## Fe2NiAu in P4/mmm, tetragonal
ML-r²SCAN results
worst-axis ρ0λ: 10.1 ×10⁻¹⁶ Ω m²

## Cs8P2Se in Immm, orthorhombic
ML-r2SCAN+rVV10 results
mh* (∥ c): 2.74 m_0

## ScRu in Fm-3m, cubic
ML-r²SCAN results
imaginary permittivity ε″ at 633 nm: 8.4

## Zr(0001)/NbC(110) (rock salt type)
ML-r2SCAN+rVV10 results
remark: this method failed a lab check
adhesion energy Wad (capped at twice the metal's surface energy): 3.83 J m-2